Surrogate-model predictions

Q: What does surrogate r2SCAN+rVV10 give for NaCl-type ThSe(100) on a tetragonal InGaSb2(001) [zincblende (100)] substrate (remark: this method failed a lab check: work of separation)?
A: The work of separation is 1.23 J/m².

Q: What does surrogate r2SCAN+rVV10 give for Fm-3m Al(110) on Pm-3m ZrRh3(110)?
A: The work of separation is 5.99 J/m².

Task: estimate the surrogate r2SCAN+rVV10 result for tetragonal Ba2ZrO4(110) on a monoclinic As2S3(010) substrate.
Answer: work of separation 0.55 J/m²

Q: What does surrogate r2SCAN+rVV10 give for monoclinic Pd5B2(201) on a cubic NbC(100) substrate?
A: The work of separation is 2.23 J/m².

Task: estimate the surrogate r2SCAN+rVV10 result for orthorhombic ScSi(010) on a cubic TiIr3(110) substrate.
Answer: work of separation 5.27 J/m²

Q: What does surrogate r2SCAN+rVV10 give for cubic CoSi2(111) on a tetragonal Sr4P2O(110) substrate (remark: this method failed a lab check: work of separation)?
A: The work of separation is 0.93 J/m².

Task: estimate the surrogate r2SCAN+rVV10 result for rock-salt HgPo(100) on a cubic MnO(100) substrate (remark: this method failed a lab check: work of separation).
Answer: work of separation 0.88 J/m²

Q: What does surrogate r2SCAN+rVV10 give for fcc Au(110) on a rhombohedral CsGeI3(11-20) substrate (remark: this method failed a lab check: work of separation)?
A: The work of separation is 0.63 J/m².